# Estimates from a network trained on simulations for known or invented materials (not calculations)

ML-DFT (r2SCAN) run on Ag₂GaIn₂Mg₁₀Sn₂ in P4₂/mmc finished: Poisson ratio = 0.284
ML-DFT (r2SCAN) run on Fe₃La₂P₄Pt in P-4m2 finished: Poisson ratio = 0.273
ML-DFT (r2SCAN) run on Nb2Ru5ZnB2 in P4/mbm finished: Poisson ratio = 0.289
ML-DFT (r2SCAN) run on BaMg₂Pd in Cmcm finished: Poisson ratio = 0.279
ML-DFT (r2SCAN) run on O6Ru5Co in Immm finished: Poisson ratio = 0.328
ML-r2SCAN+U run on FeO₄Ti₂ in Imma finished: Poisson ratio = 0.347
ML-DFT (r2SCAN) run on Au₂O₂Ti₂V₃ in Pm finished: Poisson ratio = 0.293
ML-DFT (r2SCAN) run on Ga₁₇La₆Sc₃Ti₁₅Zn₁₄ in Pm finished: Poisson ratio = 0.249
ML-r2SCAN+U run on Sb2GeMnO6 in C2/c finished: Poisson ratio = 0.280
ML-DFT (r2SCAN) run on FOS₂ in P2₁/m finished: Poisson ratio = 0.262
ML-DFT (r2SCAN) run on Mg3Nb12Zn2Cu15 in R3m finished: Poisson ratio = 0.338
ML-DFT (r2SCAN) run on As₂O₈SrTe in C2/m finished: Poisson ratio = 0.272
ML-DFT (r2SCAN) run on HfPt₇ in Fm-3m finished: Poisson ratio = 0.371
ML-DFT (r2SCAN) run on RbBiTa2O7 in Pmc21 finished: Poisson ratio = 0.220
ML-DFT (r2SCAN) run on DyNi3Ga9 in R32 finished: Poisson ratio = 0.246
ML-DFT (r2SCAN) run on tetragonal C₂Yb finished: Poisson ratio = 0.277
ML-DFT (r2SCAN) run on AlGa₇Mg₁₄Nd in P4/mmm finished: Poisson ratio = 0.260
ML-DFT (r2SCAN) run on In₂Ir₉Y in P4/mmm finished: Poisson ratio = 0.326
ML-DFT (r2SCAN) run on Ca₂Ir₃Zn₉ in Cmcm finished: Poisson ratio = 0.328
ML-DFT (r2SCAN) run on CHf₂MgRh in P4/mmm finished: Poisson ratio = 0.272
ML-DFT (r2SCAN) run on C₃F₆N₃Th₂Y₇ in Cm finished: Poisson ratio = 0.263
ML-DFT (r2SCAN) run on CoFeMnS in F-43m finished: Poisson ratio = 0.317
ML-DFT (r2SCAN) run on AgCu2AlS4 in I-42m finished: Poisson ratio = 0.404
ML-DFT (r2SCAN) run on NbVW in P3m1 finished: Poisson ratio = 0.374
ML-DFT (r2SCAN) run on AgAlGa₂ in R3m finished: Poisson ratio = 0.381
ML-DFT (r2SCAN) run on Zr2CoRhSb2 in Pm finished: Poisson ratio = 0.281
ML-DFT (r2SCAN) run on FeMg₈Y₂ in P4/mmm finished: Poisson ratio = 0.250
ML-DFT (r2SCAN) run on As₂K₃NdO₈ in P2₁/m finished: Poisson ratio = 0.279
ML-DFT (r2SCAN) run on Ca₂Ga₆MgNi in P-3m1 finished: Poisson ratio = 0.288
ML-r2SCAN+rVV10 run on Ca2Rh in C2/m finished: Poisson ratio = 0.289
ML-DFT (r2SCAN) run on Ba7InGa14Ag12Au4 in Cmcm finished: Poisson ratio = 0.334
ML-DFT (r2SCAN) run on infinite-layer BaCuO₂ finished: Poisson ratio = 0.267